Task: estimate the ML-r²SCAN+rVV10 result for SeI (C2/m).
Answer: vibrational contribution to the free energy at 100 K 7.8 meV atom⁻¹

Q: What does ML-DFT (r2SCAN) give for the Ni-Fe-Al compound Ni₂FeAl (Fm-3m, no. 225)?
A: The vibrational contribution to the free energy at 100 K is 37.3 meV atom⁻¹.

Q: What does ML-DFT (r2SCAN) give for cesium calcium phosphide (CsCaP) (P4/nmm, no. 129)?
A: The vibrational contribution to the free energy at 100 K is 18.2 meV atom⁻¹.

Q: What does ML-DFT (r2SCAN) give for Li₂MgSiSe₄ (I-4, no. 82)?
A: The vibrational contribution to the free energy at 100 K is 36.6 meV atom⁻¹.

Q: What does ML-DFT (r2SCAN) give for rubidium silver palladium fluoride (Rb₂AgPdF₆) (Fm-3m, no. 225)?
A: The vibrational contribution to the free energy at 100 K is 25.4 meV atom⁻¹.

Task: estimate the ML-DFT (r2SCAN) result for Ba₂MgTeO₆ (Fm-3m, no. 225).
Answer: vibrational contribution to the free energy at 100 K 58.3 meV atom⁻¹

Q: What does ML-DFT (r2SCAN) give for Ba5Fe2O8 (I4/mmm)?
A: The vibrational contribution to the free energy at 100 K is 41.2 meV atom⁻¹.

Task: estimate the ML-DFT (r2SCAN) result for β-Na₃PS₄.
Answer: vibrational contribution to the free energy at 100 K 34.8 meV atom⁻¹

Q: What does ML-DFT (r2SCAN) give for calcium platinum oxide (Ca₆PtO₈) (Fm-3m, no. 225)?
A: The vibrational contribution to the free energy at 100 K is 58.2 meV atom⁻¹.

Task: estimate the ML-DFT (r2SCAN) result for Co2RhIrSe8 (P2/m).
Answer: vibrational contribution to the free energy at 100 K 27.6 meV atom⁻¹

Task: estimate the ML-DFT (r2SCAN) result for HfNiBi (F-43m).
Answer: vibrational contribution to the free energy at 100 K 15.1 meV atom⁻¹

Q: What does ML-DFT (r2SCAN) give for the Zr-Sn compound Zr₅Sn₆ (Cmmm, no. 65)?
A: The vibrational contribution to the free energy at 100 K is 20.0 meV atom⁻¹.

Task: estimate the ML-DFT (r2SCAN) result for the Mn-Fe compound MnFe₁₅ (Pm-3m, no. 221).
Answer: vibrational contribution to the free energy at 100 K 39.3 meV atom⁻¹

Q: What does ML-r²SCAN+rVV10 give for sodium silver hafnium telluride (NaAg₃HfTe₄) (P-43m, no. 215)?
A: The vibrational contribution to the free energy at 100 K is 8.6 meV atom⁻¹.

Q: What does ML-DFT (r2SCAN) give for Sc₃Sb₂Se (Immm, no. 71)?
A: The vibrational contribution to the free energy at 100 K is 24.1 meV atom⁻¹.

Q: What does ML-DFT (r2SCAN) give for sodium strontium rhodium oxide (NaSr₃RhO₆) (C2/c, no. 15)?
A: The vibrational contribution to the free energy at 100 K is 51.9 meV atom⁻¹.

Q: What does ML-r²SCAN+rVV10 give for BaErAgSe3 (Cmcm)?
A: The vibrational contribution to the free energy at 100 K is 13.2 meV atom⁻¹.

Task: estimate the ML-DFT (r2SCAN) result for bismuth tantalum oxide (BiTaO₄) (P2/c, no. 13).
Answer: vibrational contribution to the free energy at 100 K 57.1 meV atom⁻¹

Task: estimate the ML-r²SCAN+U result for HUO₃ (Cmcm, no. 63).
Answer: vibrational contribution to the free energy at 100 K 103.5 meV atom⁻¹

Task: estimate the ML-DFT (r2SCAN) result for copper magnesium oxide (CuMgO₂) (I4₁/amd, no. 141).
Answer: vibrational contribution to the free energy at 100 K 63.1 meV atom⁻¹

Task: estimate the ML-DFT (r2SCAN) result for Sr2GaSiN (P21/m).
Answer: vibrational contribution to the free energy at 100 K 34.5 meV atom⁻¹

Task: estimate the ML-DFT (r2SCAN) result for the Ba-Pt-Mg compound BaPt₂Mg₂ (I4/mmm, no. 139).
Answer: vibrational contribution to the free energy at 100 K 18.2 meV atom⁻¹

Q: What does ML-DFT (r2SCAN) give for CsInSb4 (Fdd2)?
A: The vibrational contribution to the free energy at 100 K is 5.7 meV atom⁻¹.

Q: What does ML-DFT (r2SCAN) give for CaSnTeO6 (P312)?
A: The vibrational contribution to the free energy at 100 K is 70.5 meV atom⁻¹.

Q: What does ML-DFT (r2SCAN) give for Cd15Sn4 (I-43d)?
A: The vibrational contribution to the free energy at 100 K is 2.0 meV atom⁻¹.

Task: estimate the ML-DFT (r2SCAN) result for SrCr2S4 (P4/m).
Answer: vibrational contribution to the free energy at 100 K 39.5 meV atom⁻¹

Q: What does ML-DFT (r2SCAN) give for thorium zirconium carbide (Th₄ZrC₅) (I4/m, no. 87)?
A: The vibrational contribution to the free energy at 100 K is 40.8 meV atom⁻¹.

Q: What does ML-r²SCAN+U give for Cs3Co2I9 (C2/c)?
A: The vibrational contribution to the free energy at 100 K is -1.3 meV atom⁻¹.

Q: What does ML-DFT (r2SCAN) give for pyrochlore Eu₂Sn₂O₇?
A: The vibrational contribution to the free energy at 100 K is 59.8 meV atom⁻¹.

Q: What does ML-DFT (r2SCAN) give for ZnCu₂SnTe₈S₁₀ (P1, no. 1)?
A: The vibrational contribution to the free energy at 100 K is 23.0 meV atom⁻¹.

Q: What does ML-DFT (r2SCAN) give for barium vanadium chromium oxide (BaV₂Cr₂O₁₂) (Cm, no. 8)?
A: The vibrational contribution to the free energy at 100 K is 73.5 meV atom⁻¹.

Q: What does ML-r²SCAN+U give for TiGe2F8 (C2/c)?
A: The vibrational contribution to the free energy at 100 K is 45.5 meV atom⁻¹.